These calculated values have been blurred a little, so none is exact

zinc-blende GaAs, nearest-neighbor pair of Si substituting for As and Ga substituting for As / approximate HSE06 / ε(-1/-2) − E_V 0.49 eV
monoclinic HfO2 [P21/c], N on O's site next to Si on Hf's site / approximate HSE06 (remark: some electrons of N_O–Si_Hf(-2) may be the host's own) / (-1/-2) level measured from the valence band maximum 5.7 eV
hexagonal GaN, Mg on Ga's site next to Zn on Ga's site / approximate HSE06 / transition level above valence band (-1/-2) 0.99 eV
α-quartz SiO2, Sn on Si's site / approximate HSE06 / transition level for 0/-1 relative to the VBM 6.77 eV